Machine-learning estimates, not calculations

Task: estimate the surrogate HSE06 hybrid DFT result for the Si-C pair (Si_Hf–C_i) in monoclinic HfO2.
Answer: binding energy of the complex (neutral defects, positive means attraction) 2.19 eV

Q: What does surrogate HSE06 hybrid DFT give for the C-C pair (C_N–C_i) in GaN?
A: The binding energy of the complex (n-type limit, EF = Ec, positive means attraction) is 0.61 eV.